Surrogate-model predictions

[estimated r2SCAN+rVV10] Ru5Si3 (100) [Pbam]/Si (100) [Fd-3m] (remark: this method failed a lab check: work of separation): work of separation W_sep = 4.18 J/m2
[estimated r2SCAN+rVV10] TiC (100) [Fm-3m]/Er (0001) [P63/mmc]: work of separation W_sep = 3.04 J/m2